Rough figures, taken from calculations and perturbed at random.

Based on approximate r²SCAN, the segregation energy (from the interior of Si0.5Ge0.5) for the Si0.5Ge0.5/Ge(001) heterojunction with an interfacial Ge or Si atom replaced by Te (0.78×10¹⁴ cm⁻²) (remark: the alloy is an ordered stand-in) is estimated at about 0.06 eV.
The binding energy (positive if they attract) (between neutral defects) that approximate HSE06 assigns to a vacancy of Sr next to a vacancy of Sr in tetragonal SrTiO3 (I4/mcm) (remark: sensitive to the host's soft mode; the perfect host can distort, which the reference lacks; the host may rearrange around v_Sr–v_Sr(0); the host may rearrange around v_Sr(0)) is 0.4 eV.
For the binding energy (positive if they attract) (between neutral defects) for V_Ga–Zr_Ga in β-gallia (remark: Zr_Ga–v_Ga can rearrange into a lower defect; v_Ga can rearrange into a lower defect), the approximate HSE06 value is 2.85 eV.
For W migration by the vacancy mechanism in HfO2 (Pca21, polar orthorhombic, on Hf's site, paired with a vacancy of Hf, charge -2), the top of the highest hop in which the guest moves at the approximate r²SCAN level of theory is 2.57 eV.
In approximate HSE06, the transition level below conduction band (0/-1) associated with Mg_Hf–La_Hf in monoclinic hafnium dioxide (P2_1/c, monoclinic) (remark: the host may rearrange around La_Hf–Mg_Hf(0); the host may rearrange around La_Hf–Mg_Hf(-1)) is 4.6 eV.
Estimated electron barrier for Pt2Si on top of Si(110), with Sr segregated at the interface (remark: this method failed its lab check) (approximate r²SCAN with HSE06 band edges): about 0.5 eV.
Here the migration barrier (along [0 0 1]) for Ni migration by the interstitial mechanism in HfSiO4 (I41/amd, zircon-type, charge +2, unpaired electrons: 2) is given by approximate HSE06 as 0.55 eV.
At the approximate r²SCAN level, the segregation energy per defect for a Σ3(112) grain boundary in W with H in hole 1 and P for its roomy atom, in a 3-fold cell is about 0.01 eV.
The short answer is that the approximate r²SCAN energy relative to the main interface site (in place of Si, in the sixth atomic layer of Si) for an interfacial Se_Ge or Se_Si defect in the Si0.5Ge0.5/Si(001) heterostructure (1.69×10¹⁴ cm⁻²) (remark: the alloy is an ordered stand-in) is about -0.03 eV.
Within approximate HSE06, the segregation energy (from the interior of Ge) for interstitial fluorine at the interface of GaAs grown on (110)-oriented germanium (1.46×10¹⁴ cm⁻²) comes to about -0.24 eV.
Within approximate r²SCAN+rVV10, the work of separation for a film of fcc Ni(111) on fcc Cu(111) comes to 4.50 J/m².
Checked the approximate r²SCAN transition level above valence band (+1/0) for Li_i–C_O in baddeleyite-type hafnium dioxide and got 1.75 eV.
With exchange and correlation described by approximate HSE06, the binding energy (positive if they attract) (Fermi level at mid-gap) for N_O–Mg_Zn in InGaZnO4 (indium gallium zinc oxide) (P2/m, monoclinic, modeled as an ordered alloy) is about -0.38 eV.
Here the valence offset (film less substrate) for Ima2 Ca2Al2O5(110) on C2/m As2Te3(100) is given by approximate r²SCAN+rVV10 with HSE06 band edges as -0.07 eV.
